P63cm GdInO3(11-20)/I-42d CuInS2(110) heterojunction by ML-r2SCAN+rVV10 with HSE06 band edges (remark: 4f levels left out) → hole barrier from GdInO3 into CuInS2 -1.98 eV
Fm-3m PbF2(111) on Pnma Mg2SiO4(100) by ML-r2SCAN+rVV10 with HSE06 band edges → hole barrier from PbF2 into Mg2SiO4 -0.13 eV
Fm-3m SrO(100)/P-3m1 La2O3(0001) heterojunction, lattice match 3 by ML-r2SCAN+rVV10 with HSE06 band edges → hole barrier from SrO into La2O3 0.41 eV
Pnma YScO3(100)/R3m InSe(0001) heterojunction by ML-r2SCAN+rVV10 with HSE06 band edges → hole barrier from YScO3 into InSe -1.28 eV
P63mc CdBr2(0001) [4H polytype]/Pm-3m LaAlO3(110) heterojunction by ML-r2SCAN+rVV10 with HSE06 band edges → hole barrier from CdBr2 into LaAlO3 -0.67 eV
I-42d AgGaS2(110)/Pnma BaSi2O5(100) heterojunction by ML-r2SCAN+rVV10 with HSE06 band edges → hole barrier from AgGaS2 into BaSi2O5 1.37 eV
P63/mmc InGaO3(0001)/P63/mmc InGaO3(0001) heterojunction, lattice match 2 by ML-r2SCAN+rVV10 with HSE06 band edges → hole barrier from the film into the substrate -0.14 eV
Pnma LaFeO3(100) on Pm-3m SrTiO3(110) by ML-r2SCAN+rVV10 with HSE06 band edges → hole barrier from LaFeO3 into SrTiO3 0.53 eV